All results below come from a machine-learned surrogate that estimates what the named method would give; none is a calculation or measurement. Some random noise has been added.

For the Nb interstitial at the boundary between Ge(111) and a film of Ca5Si3 (remark: an idealized interface), the segregation energy (minimum dopant energy over interface sites minus its energy within the semiconductor) at the surrogate r2SCAN level of theory is -1.3 eV.
In this work, the association energy (energy released on pairing, with all species neutral) for the vanadium-on-Si substitution and Zn substituting for Si side by side in silicon at the surrogate HSE06 level is about 1.5 eV.
For the relaxed separation work of baddeleyite-type HfO2(111) coated with Pd(001), with F at a coverage of 0.92 ML at the boundary (remark: this method failed a lab check: a work of adhesion's change between two substrates), surrogate r2SCAN+rVV10 yields 1.4 J/m².
In surrogate HSE06, the binding energy (neutral pair relative to its separate neutral parts, positive if bound) associated with the first-neighbour pair formed by an extra Al atom between lattice sites and the Ni_Si substitutional defect in SiGe, ordered as zinc blende (the real alloy is random) is 2.7 eV.
The entry for interstitial Ta at the interface between Ti3Pt5 and Si(111) (remark: an idealized interface) records the surrogate r2SCAN segregation energy (minimum dopant energy over interface sites minus its energy within the semiconductor) as -2.5 eV.
Next is a complex of N at an interstitial site and P on the O sublattice at nearest-neighbour separation in bixbyite Y2O3 (remark: all defects neutral), where surrogate HSE06 puts the defect-defect binding energy at 3.7 eV.
